Surrogate-model predictions

cuprite Cu2O, complex of Fe replacing a Cu atom and a Ge_Cu substitution | estimated HSE06 (remark: shallow levels aren't counted) | 0/-1 level, VBM-referenced 1.99 eV
bixbyite In2O3, Mo on In's site next to interstitial Cu | estimated HSE06 (remark: shallow levels aren't counted) | ε(+3/+2) above the valence band maximum 1.85 eV
HfZrO4 [Pc], nearest-neighbor pair of C in place of one O atom and substitutional As on the Zr sublattice, an ordered alloy | ML-estimated HSE06 (remark: shallow levels aren't counted) | -1/-3 level relative to the VBM 4.29 eV
monoclinic HfO2 [P21/c], Be_Hf-Zr_Hf pair | surrogate HSE06 (remark: shallow levels aren't counted) | (+1/0) level measured from the valence band maximum 0.72 eV
zinc-blende ZnS, fluorine replacing a sulfur atom paired with an extra, interstitial cobalt atom | surrogate HSE06 (remark: shallow levels aren't counted) | +2/0 level relative to the VBM 1.96 eV
crystalline InGaZnO4, with Ga and Zn ordered in rows, complex of As on the Zn sublattice and one Na atom in place of a host In atom at nearest-neighbour separation | ML-predicted HSE06 (remark: shallow levels aren't counted) | energy of the +2/+1 transition above the valence band top 0.12 eV
alpha-GaN, interstitial Cu next to interstitial Cu | ML-HSE06 (remark: shallow levels aren't counted) | transition level above valence band (+2/0) 2.46 eV
β-Ga2O3, Cu_i-O_i complex | ML-estimated HSE06 (remark: shallow levels aren't counted) | thermodynamic +3/+2 level above the valence band 0.65 eV
zinc-blende GaAs [F-43m], Li_i interstitial beside interstitial hydrogen | ML-estimated HSE06 (remark: shallow levels aren't counted) | transition level above valence band (+2/0) 0.39 eV
wurtzite AlN [P63mc], Li on the Al site beside C substituting for Al | estimated HSE06 (remark: shallow levels aren't counted) | transition level for 0/-1 relative to the VBM 1.58 eV
sapphire (Al2O3), Ba on Al's site next to Ge on Al's site | ML-estimated HSE06 (remark: shallow levels aren't counted) | ε(+2/+1) − E_V 0.85 eV
rock-salt MgO, Be at a Mg site paired with In in place of one Mg atom | ML-predicted HSE06 (remark: shallow levels aren't counted) | +2/+1 thermodynamic level (from VBM) 0.02 eV